Estimates, from a fitted model

# ML-estimated room-temperature thermal conductivity [W/(cm K)]; ML-estimated compression modulus [gigapascals]; ML-estimated Young's modulus [GPa]
LaHV2O7·3H2O | 0.0174 43.9 49.7
Ga2Se0.4Te2.6 | 0.0180 34.8 46.1
MnO8Sc2Se2 | 0.0204 67 81
Sn2CaP2 | 0.0277 49.1 82
Ag3Al3Sb2Se3S6 | 0.00404 33.7 40.9
gold(III) iodide (AuI3) | 0.0071 13.0 18.5
SnCe3O8 | 0.059 185 197
Fe3CdKO6 | 0.0374 108 110
PrRbO2 | 0.0257 75 108
Ti0.4Si0.6O2 | 0.062 98 175
SmV4Sb12 | 0.0135 81 111
Gd2Se0.92S0.08O2 | 0.0431 109 145
P4_2/nmc Zr0.85Sc0.15O1.9259 | 0.0279 185 213
Cs3Mg3GaAs2H6 | 0.0124 21.6 39.6
Hf2Sm2O7 | 0.0196 175 235
Nd2Ga2BiAsO10 | 0.0154 114 124